| Compound | Functional | Result |
|---|---|---|
| orthorhombic Ca2Ge(011)/orthorhombic OsAs2(101) heterostructure | ML-r²SCAN+rVV10 with HSE06 band edges | valence band offset (Ca2Ge relative to OsAs2) 0.35 eV |
| rhombohedral MoS2(0001)/cubic SrTiO3(110) heterostructure, lattice match 2 | ML-r²SCAN+rVV10 with HSE06 band edges | valence band offset (MoS2 relative to SrTiO3) 1.58 eV |
| rock-salt LiF(100)/orthorhombic CaBr2(010) heterostructure | ML-r²SCAN+rVV10 with HSE06 band edges | valence band offset (LiF relative to CaBr2) -2.64 eV |
| hexagonal InN(11-20)/anti-Ruddlesden-Popper Ca4P2O(110) heterostructure | ML-r²SCAN+rVV10 with HSE06 band edges | valence band offset (InN relative to Ca4P2O) -0.96 eV |
| cubic ZnGa2O4(100)/cubic AgCl(100) heterostructure | ML-r²SCAN+rVV10 with HSE06 band edges | valence band offset (ZnGa2O4 relative to AgCl) -1.87 eV |
| rock-salt KH(110)/perovskite YScO3(001) heterostructure | ML-r²SCAN+rVV10 with HSE06 band edges | valence band offset (KH relative to YScO3) 0.19 eV |
| tetragonal AgInSe2(110)/orthorhombic P(010) heterostructure | ML-r²SCAN+rVV10 with HSE06 band edges | valence band offset (AgInSe2 relative to P) -0.95 eV |
| cubic Mg2Sn(111)/hexagonal CrSi2(10-10) heterostructure | ML-r²SCAN+rVV10 with HSE06 band edges | valence band offset (Mg2Sn relative to CrSi2) 0.32 eV |